# Predictions of a model fitted to DFT

With ML-HSE06+SOC, we obtain for ZnO/Cd0.0625Mg0.9375O on In0.25Ga0.75N(0001) (remark: this method failed a lab check) a valence-band offset (first layer minus the second layer) of 0.69 eV.
Calculations on the Ga<sub>0.125</sub>In<sub>0.875</sub>As–InP heterointerface, (001) orientation, at the in-plane lattice constant of Al<sub>0.25</sub>Ga<sub>0.75</sub>Sb with ML-HSE06+SOC (remark: this method failed a lab check) yield a valence-band offset (first layer minus the second layer) of 0.26 eV.
With ML-HSE06+SOC, we obtain for the GaSb<sub>0.5</sub>As<sub>0.5</sub>–Ga<sub>0.9375</sub>In<sub>0.0625</sub>As heterointerface, (001) orientation, at the in-plane lattice constant of GaAs (remark: this method failed a lab check) a valence-band offset (first layer minus the second layer) of 0.62 eV.
With ML-HSE06+SOC, we obtain for the MgS–Ga<sub>0.6875</sub>Al<sub>0.3125</sub>As heterointerface, (001) orientation, at the in-plane lattice constant of GaAs (remark: this method failed a lab check) a valence-band offset (first layer minus the second layer) of -2.34 eV.
Calculations on the In<sub>0.3125</sub>Ga<sub>0.6875</sub>As<sub>0.75</sub>Sb<sub>0.25</sub>–Ga<sub>0.8125</sub>In<sub>0.1875</sub>As heterointerface, (001) orientation, at the in-plane lattice constant of InP with ML-HSE06+SOC (remark: this method failed a lab check) yield a valence-band offset (first layer minus the second layer) of 0.16 eV.
With ML-HSE06+SOC, we obtain for the In<sub>0.3125</sub>Al<sub>0.625</sub>Ga<sub>0.0625</sub>P–In<sub>0.0625</sub>Ga<sub>0.9375</sub>As<sub>0.0625</sub>Sb<sub>0.9375</sub> heterointerface, (001) orientation, at the in-plane lattice constant of GaSb (remark: this method failed a lab check) a valence-band offset (first layer minus the second layer) of -0.89 eV.
Calculations on the Ge<sub>0.875</sub>Si<sub>0.125</sub>–InP heterointerface, (001) orientation, at the in-plane lattice constant of InP with ML-HSE06+SOC (remark: this method failed a lab check) yield a valence-band offset (first layer minus the second layer) of 0.99 eV.
With ML-HSE06+SOC, we obtain for GaSb/GaAs0.0625Sb0.9375 on InP(001) (remark: this method failed a lab check) a valence-band offset (first layer minus the second layer) of 0.05 eV.
With ML-HSE06+SOC, we obtain for the In<sub>0.4375</sub>Al<sub>0.5625</sub>As<sub>0.0625</sub>P<sub>0.4375</sub>Sb<sub>0.5</sub>–GaSb heterointerface, (001) orientation, at the in-plane lattice constant of InP (remark: this method failed a lab check) a valence-band offset (first layer minus the second layer) of -0.75 eV.
Calculations on the Zn<sub>0.875</sub>Cd<sub>0.125</sub>O–Ga<sub>0.5</sub>Al<sub>0.5</sub>N heterointerface, (0001) orientation, at the in-plane lattice constant of AlN with ML-HSE06+SOC (remark: this method failed a lab check) yield a valence-band offset (first layer minus the second layer) of 0.63 eV.
Calculations on Si0.6875Ge0.3125/Al0.875Ga0.125As0.3125Sb0.6875 on InP(001) with ML-HSE06+SOC (remark: this method failed a lab check) yield a valence-band offset (first layer minus the second layer) of 0.04 eV.
With ML-HSE06+SOC, we obtain for the AlSb<sub>0.125</sub>As<sub>0.875</sub>–HgS heterointerface, (001) orientation, at the in-plane lattice constant of InP (remark: this method failed a lab check) a valence-band offset (first layer minus the second layer) of 0.39 eV.
Calculations on the ZnS–Ga<sub>0.25</sub>Al<sub>0.75</sub>As heterointerface, (001) orientation, at the in-plane lattice constant of InP with ML-HSE06+SOC (remark: this method failed a lab check) yield a valence-band offset (first layer minus the second layer) of -0.90 eV.
Calculations on the Ge–Si<sub>0.21875</sub>Ge<sub>0.6875</sub>Sn<sub>0.09375</sub> heterointerface, (001) orientation, at the in-plane lattice constant of Si<sub>0.75</sub>Ge<sub>0.25</sub> with ML-HSE06+SOC (remark: this method failed a lab check) yield a valence-band offset (first layer minus the second layer) of 0.01 eV.
Calculations on MgS0.4375Te0.5625/MgS0.1875Se0.3125Te0.5 on GaSb(001) with ML-HSE06+SOC (remark: this method failed a lab check) yield a valence-band offset (first layer minus the second layer) of 0.07 eV.
Calculations on the InSb<sub>0.4375</sub>P<sub>0.5625</sub>–Al<sub>0.8125</sub>In<sub>0.1875</sub>Sb heterointerface, (110) orientation, at the in-plane lattice constant of InAs with ML-HSE06+SOC (remark: this method failed a lab check) yield a valence-band offset (first layer minus the second layer) of -0.15 eV.
With ML-HSE06+SOC, we obtain for In0.1875Ga0.8125As0.6875Sb0.3125/AlAs0.5625Sb0.4375 on ZnS0.0625Te0.9375(001) (remark: this method failed a lab check) a valence-band offset (first layer minus the second layer) of 0.42 eV.
Calculations on In0.75Ga0.25As/Al0.375Ga0.625As on GaSb(001) with ML-HSE06+SOC (remark: this method failed a lab check) yield a valence-band offset (first layer minus the second layer) of -0.07 eV.
With ML-HSE06+SOC, we obtain for the Al<sub>0.625</sub>Ga<sub>0.375</sub>As<sub>0.4375</sub>P<sub>0.5625</sub>–Ga<sub>0.125</sub>Al<sub>0.875</sub>P heterointerface, (001) orientation, at the in-plane lattice constant of GaAs (remark: this method failed a lab check) a valence-band offset (first layer minus the second layer) of 0.30 eV.
Calculations on the Cd<sub>0.5625</sub>Zn<sub>0.4375</sub>Se–Al<sub>0.3125</sub>Ga<sub>0.6875</sub>As<sub>0.5</sub>Sb<sub>0.5</sub> heterointerface, (001) orientation, at the in-plane lattice constant of InP with ML-HSE06+SOC (remark: this method failed a lab check) yield a valence-band offset (first layer minus the second layer) of -1.14 eV.
Calculations on the AlSb<sub>0.125</sub>As<sub>0.875</sub>–Al<sub>0.625</sub>Ga<sub>0.375</sub>As<sub>0.8125</sub>P<sub>0.1875</sub> heterointerface, (001) orientation, at the in-plane lattice constant of In<sub>0.125</sub>Al<sub>0.875</sub>As with ML-HSE06+SOC (remark: this method failed a lab check) yield a valence-band offset (first layer minus the second layer) of 0.02 eV.
Calculations on the InAs<sub>0.125</sub>P<sub>0.4375</sub>Sb<sub>0.4375</sub>–In<sub>0.4375</sub>Al<sub>0.5625</sub>As<sub>0.375</sub>Sb<sub>0.625</sub> heterointerface, (001) orientation, at the in-plane lattice constant of GaSb with ML-HSE06+SOC (remark: this method failed a lab check) yield a valence-band offset (first layer minus the second layer) of 0.06 eV.
With ML-HSE06+SOC, we obtain for the InP–Zn<sub>0.375</sub>Mg<sub>0.625</sub>Se<sub>0.75</sub>Te<sub>0.25</sub> heterointerface, (001) orientation, at the in-plane lattice constant of Zn<sub>0.375</sub>Cd<sub>0.625</sub>Se (remark: this method failed a lab check) a valence-band offset (first layer minus the second layer) of 0.50 eV.
Calculations on the AlSb–Al<sub>0.75</sub>Ga<sub>0.25</sub>As<sub>0.4375</sub>Sb<sub>0.5625</sub> heterointerface, (001) orientation, at the in-plane lattice constant of InP with ML-HSE06+SOC (remark: this method failed a lab check) yield a valence-band offset (first layer minus the second layer) of 0.31 eV.
Calculations on In0.0625Al0.9375As0.625Sb0.375/In0.125Al0.375Ga0.5As0.4375P0.5625 on GaAs(110) with ML-HSE06+SOC (remark: this method failed a lab check) yield a valence-band offset (first layer minus the second layer) of 0.64 eV.
Calculations on the GaAs–Ge<sub>0.875</sub>Si<sub>0.125</sub> heterointerface, (001) orientation, at the in-plane lattice constant of InP with ML-HSE06+SOC (remark: this method failed a lab check) yield a valence-band offset (first layer minus the second layer) of -0.43 eV.
Calculations on the In<sub>0.375</sub>Al<sub>0.625</sub>As<sub>0.6875</sub>Sb<sub>0.3125</sub>–Ga<sub>0.125</sub>Al<sub>0.875</sub>As heterointerface, (110) orientation, at the in-plane lattice constant of GaAs<sub>0.625</sub>Sb<sub>0.375</sub> with ML-HSE06+SOC (remark: this method failed a lab check) yield a valence-band offset (first layer minus the second layer) of 0.60 eV.
With ML-HSE06+SOC, we obtain for the Al<sub>0.9375</sub>In<sub>0.0625</sub>As–GaSb<sub>0.5</sub>As<sub>0.5</sub> heterointerface, (001) orientation, at the in-plane lattice constant of GaAs (remark: this method failed a lab check) a valence-band offset (first layer minus the second layer) of -1.17 eV.
Calculations on the In<sub>0.9375</sub>Al<sub>0.0625</sub>As<sub>0.875</sub>Sb<sub>0.125</sub>–In<sub>0.75</sub>Al<sub>0.25</sub>As<sub>0.9375</sub>Sb<sub>0.0625</sub> heterointerface, (001) orientation, at the in-plane lattice constant of InP with ML-HSE06+SOC (remark: this method failed a lab check) yield a valence-band offset (first layer minus the second layer) of 0.24 eV.
With ML-HSE06+SOC, we obtain for Al0.6875Ga0.3125As0.875P0.125/In0.3125Al0.6875P on InP(110) (remark: this method failed a lab check) a valence-band offset (first layer minus the second layer) of 0.33 eV.
With ML-HSE06+SOC, we obtain for the GaP<sub>0.375</sub>As<sub>0.625</sub>–InSb<sub>0.0625</sub>As<sub>0.9375</sub> heterointerface, (110) orientation, at the in-plane lattice constant of Ge (remark: this method failed a lab check) a valence-band offset (first layer minus the second layer) of -0.66 eV.
With ML-HSE06+SOC, we obtain for the Al<sub>0.375</sub>Ga<sub>0.625</sub>As<sub>0.875</sub>Sb<sub>0.125</sub>–In<sub>0.25</sub>Al<sub>0.75</sub>As<sub>0.3125</sub>P<sub>0.6875</sub> heterointerface, (001) orientation, at the in-plane lattice constant of In<sub>0.125</sub>Ga<sub>0.875</sub>As (remark: this method failed a lab check) a valence-band offset (first layer minus the second layer) of 0.64 eV.